# Surrogate-model predictions for materials that may not exist (not first-principles results)

Calculations on AgGa$_2$LaMg (I$\bar{4}$m2, No. 119) with ML-r2SCAN yield a heat of formation of -0.50 eV/atom. With ML-r2SCAN+rVV10, we obtain for CdZrO2(OH)2 (C2/c) a shear modulus of elasticity of 34.9 GPa. With ML-r2SCAN, we obtain for the Zn_Ta + Ta_Zn antisite pair in BZT (barium zinc tantalate) (charge: 0) an antisite pair formation energy (nearby sites) of 1.54 eV. With ML-r2SCAN+rVV10, we obtain for In(101) in contact with rutile-structured GeO$_2$(110) (remark: this method failed a lab check) a reversible work per unit area to separate the interface into two free surfaces of 1.02 J/m2. Calculations on GeK$_4$Nb$_2$Te$_8$ (P$\bar{1}$, No. 2) with ML-r2SCAN+rVV10 yield an incompressibility of 14.6 GPa. Calculations on ordered Mg$_{0.5}$Cd$_{0.5}$S (P$\bar{4}$m2, No. 115) with ML-r2SCAN+rVV10 yield a directionally averaged lattice thermal conductivity κ$_l$ at 300 K for a monoisotopic composition (Peierls–Boltzmann equation, r2SCAN) of 10.9 W m⁻¹ K⁻¹. Calculations on magnesium chloride (MgCl$_2$) (I4$_1$/a, No. 88) with ML-r2SCAN+rVV10 (remark: without LO-TO splitting) yield a highest phonon wavenumber at q = 0 (without LO–TO splitting) of 376 1/cm. Calculations on PbZr0.25Sn0.75O3/Sr0.5Ca0.5HfO3 on SrTiO3(001) with an ML model of a dielectric-dependent hybrid + SOC (remark: this method failed a lab check) yield a valence band step from Sr$_{0.5}$Ca$_{0.5}$HfO$_3$ to PbZr$_{0.25}$Sn$_{0.75}$O$_3$ of 0.98 eV. Calculations on the Al$_2$InP$_7$S$_{25}$Sb$_2$ (001) surface (P2$_1$, No. 4) with ML-r2SCAN+rVV10 yield a γ$_{surf}$ of 0.16 J/m2. With ML-r2SCAN+rVV10, we obtain for CuAu(101) in contact with ZnO(10$\bar{1}$0) (remark: this method failed a lab check) a reversible work per unit area to separate the interface into two free surfaces of 1.40 J/m2. With ML-r2SCAN+rVV10, we obtain for S$_5$SbSc$_2$ (C2/m, No. 12) a shear modulus of elasticity of 24.7 GPa. Calculations on the Re$_3$Ga/a-HfO$_2$ interface with ML-r2SCAN (remark: a learned potential made the glass; this method failed a lab check) yield an effective work function of the metal on the dielectric of 4.08 eV. Calculations on Ag$_8$Cu$_8$Se$_{32}$Sn$_8$TiZn$_7$ (P1, No. 1) with ML-r2SCAN+rVV10 yield a shear modulus of elasticity of 18.3 GPa. Calculations on the (100) surface of CrAlNi (Fdd2) with ML-r2SCAN yield a work function of 4.45 eV. With ML-HSE06, we obtain for Si on Ca's site in Ca2PtSnO6 (P21/c) (remark: further charges may be stable) an acceptor level (0/−) above E$_v$ of 2.59 eV. Calculations on a V$_{\mathrm{S}}^{×}$ center in Na$_5$S$_4$Tl (P2$_1$/m, No. 11) (S-rich) with ML-r2SCAN+rVV10 yield a ΔE$_f$ of 1.44 eV.